Estimates, from a fitted model

Columns: ML-estimated volume per atom [Å³]; ML-estimated bulk modulus B [gigapascals]
H2C6SeN is 12.4, 11.8
KPbBr$_{3}$ (potassium lead tribromide) (Pnma) is 34, 17.4
CsIn$_{2}$Cu$_{3}$Se$_{5}$ is 25, 35.5
Ti$_{2}$Te$_{4}$Cl$_{2}$O$_{11}$ is 15.9, 37.6
ScZn2C2 is 11.8, 136
AgIn$_{5}$O$_{8}$ (P$\bar{4}$2m) is 13.4, 151
LiLaO$_{2}$ is 13.4, 101
TlCS$_{2}$ is 22, 20.1
LiCdAs is 20, 52
Pr$_{2}$P$_{2}$S (P$\bar{3}$m1) is 24, 75
Al$_{6}$CuH$_{12}$FeO$_{4}$Br$_{2}$ is 12.3, 34.7
MgHBr is 18.6, 20.5
ZrAgB$_{5}$O$_{12}$F is 11.8, 77
AgBiF$_{4}$ (I4$_{1}$/a) is 15.1, 64
InCo$_{2}$Br (Fm$\bar{3}$m) is 18.4, 54
Sc$_{2}$AgGa$_{2}$Br$_{13}$ is 31, 13.5
Sr4BiMoSe8 (Cmmm) is 28, 41.0
SnRe3H6C3BrO is 13.8, 29.8
Te$_{2}$N$_{3}$Cl$_{4}$O$_{6}$ is 19.7, 12.5
SrMgSi is 25, 46.0
ZnMg$_{4}$Si$_{3}$ is 19.8, 59
K$_{2}$B$_{5}$H$_{9}$C$_{4}$O$_{15}$ is 10.7, 19.8
KDyH$_{2}$S$_{2}$O$_{9}$ is 12.7, 40.8
TiMg$_{2}$ is 21, 59
TlAsH$_{2}$Br$_{10}$ is 30, 9.4
InH$_{4}$C$_{6}$BrO$_{2}$ is 13.1, 12.7
Nb$_{2}$MnB$_{2}$ is 11.5, 249
InTe$_{2}$Se$_{3}$ is 28, 28.6
CaF$_{8}$HfK$_{2}$ is 15.0, 46.9
Mo(ClO)$_{2}$ is 21, 18.8
Na$_{7}$C$_{2}$SNO$_{2}$ is 16.8, 32.3
Sr$_{3}$In$_{2}$Se$_{2}$ (R$\bar{3}$m) is 31, 38.3